Approximate values from a learned model for real and hypothetical materials (not simulated directly):

CrMo4Ga (131) surface (Cmmm, no. 65) / ML-r²SCAN / electron work function: 4.65 eV
ReOs3 (110) surface (Pm-3n, no. 223) / ML-GGA-PBEsol / electron work function: 4.84 eV